Estimated by a model fitted to DFT

P6222 NbGe2(0001) on Fm-3m Mg2Sn(111) was studied in ML-estimated r2SCAN+rVV10 (remark: this method failed a lab check: work of separation), where its work of separation equals 1.71 J/m².